Properties predicted by machine learning for materials that may not exist (not calculations):

[ML-r2SCAN] SrVHgGeO₆ in P1: static dielectric constant = 15.2
[ML-r²SCAN+rVV10 with HSE06 band edges] TiAl(101) on WO3(010) (monoclinic tungsten trioxide structure): electron barrier = -0.15 eV